Neural-network predictions for possibly hypothetical materials (not simulated directly)

According to ML-r2SCAN+rVV10, LaCl3 in P63/m has a spacing of the two lowest CBs of 0.00 eV. According to ML-r2SCAN+rVV10, SbAgCl4 in No. 15 has a spacing of the two lowest CBs of 0.04 eV. At the ML-r2SCAN+rVV10 level, C20H20Pb4O6Se2 in P-1 shows a spacing of the two lowest CBs of 0.11 eV. According to ML-r2SCAN, SrZn15S16 in Pc has a spacing of the two lowest CBs of 0.59 eV. At the ML-r2SCAN level, W3Nb2BaO15 in No. 3 shows a spacing of the two lowest CBs of 0.04 eV. According to ML-r2SCAN+rVV10, GaIn7N8O16F32 in No. 1 has a spacing of the two lowest CBs of 0.08 eV. According to ML-r2SCAN, Mo4AgEr2KO16 in No. 2 has a spacing of the two lowest CBs of 0.04 eV. At the ML-r2SCAN level, CaScO(RhO3) in Pnma shows a spacing of the two lowest CBs of 0.01 eV. At the ML-r2SCAN+rVV10 level, YBr3 (yttrium tribromide) in No. 63 shows a spacing of the two lowest CBs of 0.19 eV. According to ML-r2SCAN, Bi5Sb3As2S5O10 in No. 2 has a spacing of the two lowest CBs of 0.14 eV. At the ML-r2SCAN level, BeSiAsP in I212121 shows a spacing of the two lowest CBs of 0.28 eV. According to ML-r2SCAN+rVV10, Pb5H6N4OS in C2/c has a spacing of the two lowest CBs of 0.30 eV. At the ML-r2SCAN+rVV10 level, Dy3NdO4F4 in No. 1 shows a spacing of the two lowest CBs of 0.39 eV. At the ML-r2SCAN+rVV10 level, Se8H2In3Br2 in No. 2 shows a spacing of the two lowest CBs of 0.29 eV. At the ML-r2SCAN+rVV10 level, La2OCl3 in No. 12 shows a spacing of the two lowest CBs of 0.16 eV. According to ML-r2SCAN, Ba3Pb2(BO3)3Cl in C2221 has a spacing of the two lowest CBs of 0.03 eV. At the ML-r2SCAN level, CeTl2F6 in No. 71 shows a spacing of the two lowest CBs of 0.02 eV. According to ML-r2SCAN+rVV10, Zn3Sr3At8I4 in No. 146 has a spacing of the two lowest CBs of 0.73 eV. According to ML-r2SCAN+rVV10, C12H9ClB2O4 in No. 2 has a spacing of the two lowest CBs of 0.07 eV. At the ML-r2SCAN level, LaCN3 in No. 2 shows a spacing of the two lowest CBs of 0.37 eV. According to ML-r2SCAN, WBa6O6F6 in No. 148 has a spacing of the two lowest CBs of 0.05 eV. According to ML-r2SCAN, CuCaW2O8 in P-1 has a spacing of the two lowest CBs of 1.89 eV. According to ML-r2SCAN, NaScHfO4 in Pnma has a spacing of the two lowest CBs of 0.10 eV. At the ML-r2SCAN+rVV10 level, ZrAg3La3Se8 in No. 166 shows a spacing of the two lowest CBs of 0.03 eV.